ML-r²SCAN predicts that an amorphous SiO₂/HfO₂ gate stack with 3.6×10¹⁴ cations/cm² in its 50% Ce–50% Ti oxide dipole layer (remark: a learned potential made the glass; this method failed a lab check; the HfO2 is largely crystalline) has a Vt shift of -0.39 V.
ML-r²SCAN gives an amorphous SiO₂/HfO₂ gate stack with 10.9×10¹⁴ cations/cm² in its 50% Eu–50% Lu oxide dipole layer (remark: a learned potential made the glass; this method failed a lab check; the HfO2 is largely crystalline) a Vt shift of -0.35 V.
ML-r²SCAN predicts that amorphous SiO2/HfO2 with an oxide layer of 75% V and 25% Ra (remark: a learned potential made the glass; this method failed a lab check; the HfO2 is largely crystalline) has a Vt shift of -0.60 V.
ML-r²SCAN predicts that (B,Hg)Ox-inserted amorphous SiO₂/HfO₂ (inserted cations: 75% B, 25% Hg) (remark: a learned potential made the glass; this method failed a lab check; the HfO2 is largely crystalline) has a Vt shift of -0.57 V.
ML-r²SCAN gives (W,V)Ox-inserted amorphous SiO₂/HfO₂ (inserted cations: 75% W, 25% V) (remark: a learned potential made the glass; this method failed a lab check; the HfO2 is largely crystalline) a Vt shift of -0.21 V.
ML-r²SCAN gives the a-SiO₂/holmium oxide/a-HfO₂ heterostructure (remark: a learned potential made the glass; this method failed a lab check; the HfO2 is largely crystalline) a Vt shift of -0.34 V.
ML-r²SCAN gives (Ag,Sm)Ox-inserted amorphous SiO₂/HfO₂ (inserted cations: 75% Ag, 25% Sm) (remark: a learned potential made the glass; this method failed a lab check; the HfO2 is largely crystalline) a Vt shift of -0.88 V.
ML-r²SCAN predicts that (Zr,Li)Ox-inserted amorphous SiO₂/HfO₂ (inserted cations: 75% Zr, 25% Li) (remark: a learned potential made the glass; this method failed a lab check; the HfO2 is largely crystalline) has a Vt shift of -0.36 V.
ML-r²SCAN predicts that an amorphous SiO₂/HfO₂ gate stack with 10.9×10¹⁴ cations/cm² in its 50% In–50% Nb oxide dipole layer (remark: a learned potential made the glass; this method failed a lab check; the HfO2 is largely crystalline) has a Vt shift of -0.14 V.
ML-r²SCAN gives (Sn,W)Ox-inserted amorphous SiO₂/HfO₂ (inserted cations: 75% Sn, 25% W) (remark: a learned potential made the glass; this method failed a lab check; the HfO2 is largely crystalline) a Vt shift of -0.13 V.
ML-r²SCAN predicts that (La,Yb)Ox-inserted amorphous SiO₂/HfO₂ (inserted cations: 50% La, 50% Yb) (remark: a learned potential made the glass; this method failed a lab check; the HfO2 is largely crystalline) has a Vt shift of -0.47 V.
ML-r²SCAN predicts that (Ra,Mg)Ox-inserted amorphous SiO₂/HfO₂ (inserted cations: 75% Ra, 25% Mg) (remark: a learned potential made the glass; this method failed a lab check; the HfO2 is largely crystalline) has a Vt shift of -1.00 V.
ML-r²SCAN gives (Po,Tm)Ox-inserted amorphous SiO₂/HfO₂ (inserted cations: 75% Po, 25% Tm) (remark: a learned potential made the glass; this method failed a lab check; the HfO2 is largely crystalline) a Vt shift of -0.78 V.
ML-r²SCAN predicts that (Ba,U)Ox-inserted amorphous SiO₂/HfO₂ (inserted cations: 50% Ba, 50% U) (remark: a learned potential made the glass; this method failed a lab check; the HfO2 is largely crystalline) has a Vt shift of -0.60 V.
ML-r²SCAN gives (Ga,V)Ox-inserted amorphous SiO₂/HfO₂ (inserted cations: 50% Ga, 50% V) (remark: a learned potential made the glass; this method failed a lab check; the HfO2 is largely crystalline) a Vt shift of -0.02 V.
ML-r²SCAN gives (Sn,Si)Ox-inserted amorphous SiO₂/HfO₂ (inserted cations: 75% Sn, 25% Si) (remark: a learned potential made the glass; this method failed a lab check; the HfO2 is largely crystalline) a Vt shift of -0.08 V.